Surrogate-model predictions for materials that may not exist

| Crystal | Symmetry | Theory | Direct absorption edge (α = 1 μm⁻¹) [eV] |
|---|---|---|---|
| Ni4Mn6SbF23 | #173 | ML-r²SCAN+U shifted to the HSE06 gap | 4.44 |
| Ga2ZnSe2S2 | #1 | ML-r²SCAN+rVV10 shifted to the HSE06 gap | 3.04 |
| BiSn3FrS9O2 | #160 | ML-r²SCAN shifted to the HSE06 gap with spin–orbit coupling | 1.83 |
| CoCdNa2F6 | #166 | ML-r²SCAN+U shifted to the HSE06 gap | 5.45 |
| SbInSe3 | #36 | ML-r²SCAN+rVV10 shifted to the HSE06 gap | 1.50 |
| Rb3HTe | #221 | ML-r²SCAN+rVV10 shifted to the HSE06 gap | 3.57 |
| Ba3CaSe4 | P4/mmm | ML-r²SCAN+rVV10 shifted to the HSE06 gap | 2.94 |
| MnAgCsBr4 | #11 | ML-r²SCAN+U+rVV10 shifted to the HSE06 gap | 4.18 |
| C9H6OPo | Pc | ML-r²SCAN+rVV10 shifted to the HSE06 gap | 3.00 |
| OsZr3Na3K3ICl24 | #15 | ML-r²SCAN+rVV10 shifted to the HSE06 gap | 1.70 |
| BiPS4 | #2 | ML-r²SCAN+rVV10 shifted to the HSE06 gap | 2.77 |
| B3H5KCl2O5 | #58 | ML-r²SCAN+rVV10 shifted to the HSE06 gap | 6.91 |